# Machine-learning estimates for real and hypothetical materials

ML-r2SCAN meta-GGA predicts that the Mo2C/AlP(001) metal-semiconductor junction has an interfacial energy γ of 1.61 J/m^2.

ML-r2SCAN meta-GGA gives the AuGa/GaN(000-1) metal-semiconductor junction an interfacial energy γ of 1.23 J/m^2.

ML-r2SCAN meta-GGA predicts that the PdCoO2/O-terminated diamond(111) metal-semiconductor junction has an interfacial energy γ of -3.97 J/m^2.

ML-r2SCAN meta-GGA gives the ZrTe3/3C-SiC(001) metal-semiconductor junction an interfacial energy γ of 1.55 J/m^2.

ML-r2SCAN meta-GGA predicts that the ErAu/AlN(000-1) metal-semiconductor junction has an interfacial energy γ of 1.36 J/m^2.

ML-r2SCAN meta-GGA gives the ZrRuSi/InP(001) metal-semiconductor junction an interfacial energy γ of 0.31 J/m^2.

ML-r2SCAN meta-GGA gives the Mo/ZnTe(110) metal-semiconductor junction an interfacial energy γ of 1.60 J/m^2.

ML-r2SCAN meta-GGA predicts that HfSi on InAlAs2(001) has an interfacial energy γ of 0.87 J/m^2.

ML-r2SCAN meta-GGA gives the HfGe/AlAs(110) metal-semiconductor junction an interfacial energy γ of 0.88 J/m^2.

ML-r2SCAN meta-GGA predicts that the Yb3Si5/AlAs(001) metal-semiconductor junction has an interfacial energy γ of 0.25 J/m^2.

ML-r2SCAN meta-GGA gives Ti3Cu4 on CdS(10-10) an interfacial energy γ of -0.81 J/m^2.

ML-r2SCAN meta-GGA predicts that the YPt3/ZnS(001) metal-semiconductor junction has an interfacial energy γ of 0.20 J/m^2.

ML-r2SCAN meta-GGA gives WGe2 on Ge(111) an interfacial energy γ of 1.21 J/m^2.

ML-r2SCAN meta-GGA gives the Ti2Pd3/c-BN(001) metal-semiconductor junction an interfacial energy γ of 2.93 J/m^2.

ML-r2SCAN meta-GGA gives the V3Rh/ZnTe(110) metal-semiconductor junction an interfacial energy γ of 1.34 J/m^2.

ML-r2SCAN meta-GGA predicts that the Sc3In/ZnO(0001) metal-semiconductor junction has an interfacial energy γ of -6.94 J/m^2.